Please note that all values here are machine-learned estimates of the indicated method's results, not actual calculations or measurements. Some random noise has been added.

At the ML-estimated r2SCAN level, the interfacial segregation energy (energy at the preferred interface site, taking the semiconductor interior as zero) for H at an interstitial site at the interface of Hf (hcp) on SiGe(001) (remark: an idealized interface) is -1.4 eV.
The ML-estimated r2SCAN data give the dopant segregation energy (best interface site relative to the semiconductor interior, negative if the interface is preferred) for an interstitial Pt atom at the junction of LaPd3 (relaxed from COD 1523422) and Si(001) (remark: an idealized interface) as -2.96 eV.
In this work, the binding energy (neutral pair relative to its separate neutral parts, positive if bound) for the nearest-neighbour configuration of an interstitial N atom and substitutional N on the Si site in SiGe (F-43m) at the ML-estimated HSE06 level is about 1.85 eV.
This section concerns the O interstitial at the SiGe(001) face beneath a layer of alpha-FeSi2 (remark: an idealized interface), whose interfacial segregation energy (energy at the preferred interface site, taking the semiconductor interior as zero) in ML-estimated r2SCAN is -0.6 eV.
The ML-estimated r2SCAN+rVV10 number for the work of separation (relaxed, with the impurity staying on whichever surface gives the lower energy) of the interface between Au(001) and IrSi(011) (MnP structure) containing 1.14 ML of B (remark: this method has passed no lab check, and failed one on pairs that react) is 1.84 J/m².
With exchange and correlation described by ML-estimated HSE06, the pair binding energy (energy of the isolated neutral defects minus that of the neutral pair) for Na at a site normally held by Ge directly beside substitutional Be on the Ge site in SiGe, ordered as zinc blende (the real alloy is random) is about 1.56 eV.
[ML-estimated HSE06] The neutral-state binding energy for the nearest-neighbour configuration of an interstitial Zr atom and the S_O substitutional defect in Sc2O3 is 0.5 eV.
We report the ML-estimated r2SCAN work of adhesion (energy per area to part the interface into relaxed surfaces, leaving the impurity where the energy is lower) for CoAl(110)/TiSi2(001) (C54 structure) with 6.4e14 atoms/cm² of H between film and substrate (remark: not checked against measurements) as 2.1 J/m2.
For a pair of adjacent defects in SiGe, ordered as zinc blende (the real alloy is random) comprising an interstitial Fe atom and Sb at a site normally held by Ge, ML-estimated HSE06 gives the pair stabilization energy (energy saved by combining two neutral defects into a neutral complex) as 0.5 eV.
